Approximate values from a learned model for materials that may not exist

[ML-r2SCAN] amorphous Fe63B16Si10Al11 (remark: a learned potential made the glass; the modulus is about 15% above a fully relaxed glass's): Young's modulus E = 167 GPa
[ML-r2SCAN] melt-quenched amorphous Al50Cu29Zr21 (remark: a learned potential made the glass; the modulus is about 15% above a fully relaxed glass's): Young's modulus E = 117 GPa
[ML-HSE06] amorphous Ga18Si9S57Te16 (remark: a learned potential made the glass): estimated E_g excluding tail states = 1.9 eV
[ML-RPBE] La4NiRh2 (151) (space group Fdd2): ΔE_N (RPBE) = -1.4 eV
[ML-r2SCAN] ZrTiRu12Au2 (space group P4/mmm): shear modulus μ = 115 GPa
[ML-HSE06 + spin-orbit coupling] In0.3125Ga0.6875As0.5625Sb0.4375/InGaAs (In content 18.75%) interface on a (110) GaAs substrate (remark: this method failed a lab check): conduction-band edge of the second layer above that of the first layer = 0.0 eV
[ML-r²SCAN with hybrid band edges] amorphous Si0.7Hf0.3O1.84N0.2 on 4H-SiC (remark: a learned potential made the glass; this method failed a lab check): conduction band offset (insulator relative to the semiconductor) = 2.1 eV
[ML-r2SCAN] KCuPtS3 (10-11) (space group P-31m), from the bulk band edges: IP = 4.6 eV
[ML-r2SCAN] V3C (space group Pm-3n): K_0 = 246 GPa
[ML-r²SCAN+rVV10 with HSE06 band edges] Mo(110)/wurtzite-type AlN(11−20): n-type barrier height = 2.7 eV
[ML-r²SCAN+rVV10] I4/mmm BaO2(001) on P63/mmc Mg(10-11) (remark: this method failed a lab check): interface separation energy = 5.2 J/m2
[ML-r²SCAN+rVV10] glassy Ta2O5-Y2O3-HfO2 (molar ratio 76.7:17.5:5.8) (remark: a learned potential made the glass): Young's modulus E = 95 GPa